These notes report only estimates from a machine-learned model of what the named methods would give, not calculations or measurements. Some random noise has been added.

Q: What is the surrogate DFT-HSE06 E_bind for neutral defects (energy cost of separating the pair) for As on O's site next to interstitial Ag in HfSiO4 (I41/amd)? A: 5.0 eV.
The surrogate DFT-HSE06 value of the binding energy (positive if they attract) (between neutral defects) for the silver interstitial neighboring a missing oxygen atom in wurtzite beryllia (P6₃mc) is about 5.8 eV.
In this work, the impurity-modified work of separation for a film of Sn(100) on Fe2P-structured Pd2Si(11-21) with C at an areal density of 5.6 nm^-2 at the interface (remark: this method has passed no lab check, and failed one on pairs that react) at the surrogate r2SCAN+rVV10 level is about 1.9 J m-2.
Property: pair binding energy for neutral pair from neutral constituents (positive = bound); system: the S-Ta pair (S_Si–Ta_i) in zinc blende Si0.5Ge0.5 (F-43m, an ordered alloy); surrogate DFT-HSE06 value: about 1.5 eV.
We report the surrogate DFT-r2SCAN segregation energy for vanadium at an interstitial site in the interfacial region of a-AlO1.29N0.14/Si(100) (remark: an idealized interface; a learned potential made the glass) as -0.4 eV.
As for a vacancy of Ge next to Al on Ge's site in zinc-blende SiGe (F-43m, an ordered alloy), the binding energy of the complex for neutral defects (> 0 is attractive) with surrogate DFT-HSE06 comes out at 1.32 eV.
With the surrogate r2SCAN+rVV10 functional, the work of separation for CuAu(101) deposited over Mn at an areal density of 2.6 nm^-2 on α-MoB-structured MoB(112) (remark: this method has passed no lab check, and failed one on pairs that react) works out to 3.3 J m-2.
For reference, the surrogate DFT-r2SCAN interface segregation energy (lowest-energy interface site minus semiconductor bulk site) for interstitial Al at an interface site in the YPb2/Si(111) stack (remark: an idealized interface) is -1.9 eV.
This section concerns W(110) on ζ-Fe2N-structured V2C(111) with H at a dose of 3.4e14 cm^-2 trapped beneath the film (remark: this method has passed no lab check, and failed one on pairs that react), whose separation energy per unit area (after relaxation, impurity kept on the side that minimizes the energy) in surrogate r2SCAN+rVV10 is 4.6 J m-2.
This section concerns N on Te's site next to interstitial Zn in zinc-blende CdTe (F-43m), whose binding energy (positive if they attract) (between neutral defects) in surrogate DFT-HSE06 is 2.0 eV.
In this work, the pairing energy for neutral defects (positive = bound) for the Ta$_{Be}$–V$_{Be}$ center in bromellite (BeO) at the surrogate DFT-HSE06 level is 8.6 eV.
The value we adopt for the surrogate DFT-HSE06 complex binding energy for neutral pair from neutral constituents (isolated defects minus complex) of B on Si's site next to Cl on O's site in HfSiO4 (I41/amd) is 6.9 eV.
Method: surrogate DFT-HSE06; property: E_bind for neutral defects (energy released on pairing); structure: the Te_S–Coᵢ complex in zinc-blende ZnS (F4̄3m); value: about 0.43 eV.
With surrogate DFT-HSE06, the binding energy (positive if they attract) (between neutral defects) for the bromine-bismuth pair (Br_Ge–Bi_Ge) in diamond-cubic germanium (Fd-3m, cubic) is 1.7 eV.
